Au3Ca2GeZn4 (space group P-4m2, #115)
functional: ML-r2SCAN
plasma frequency: 4.98 eV

YIr4Zn8 (space group I4/mmm)
functional: ML-r2SCAN
plasma frequency: 4.91 eV

Ca5La6Mg (space group Pcca, #54)
functional: ML-r2SCAN
plasma frequency: 1.69 eV

Ag2GaMgSe4 (space group I-4, #82)
functional: ML-r2SCAN+rVV10
plasma frequency: 1.93 eV

CuMnPd2 (space group Fm-3m, #225)
functional: ML-r2SCAN, from the Fermi surface
mean plasma frequency: 5.27 eV

AsHf3 (space group C2/c, #15)
functional: ML-r2SCAN
plasma frequency: 1.86 eV

Ba2IrLi (space group R3m, #160)
functional: ML-r2SCAN, from the Fermi surface
mean plasma frequency: 1.81 eV

Ag4Ca2F9 (space group C2/c, #15)
functional: ML-r2SCAN
plasma frequency: 0.43 eV

CMgN3Zr3 (space group Pm-3m, #221)
functional: ML-r2SCAN
plasma frequency: 5.14 eV

GaHf5 (space group P4/mmm, #123)
functional: ML-r2SCAN
plasma frequency: 3.81 eV

La3Zn3Nb (space group C2/m)
functional: ML-r2SCAN
plasma frequency: 2.04 eV

Eu2F4RuSnY2 (space group I-42d, #122)
functional: ML-r2SCAN
plasma frequency: 1.01 eV